Estimates for ideal, clean interfaces

At the surrogate r2SCAN+rVV10 level, Cmcm TiSi2(010) on Pnma ZrPtGe(100) shows an interface separation energy of 3.65 J m⁻².